| Compound | Space group | Theory | Result |
|---|---|---|---|
| TaGa9Cu2PdPt2 | P4/mmm | ML-r²SCAN | interband ε2 (0.5 eV) 78 |
| Ca3Mg3Zn5Ag3Rh6 | Fddd | ML-r²SCAN | states at the Fermi level 0.334 per eV per atom |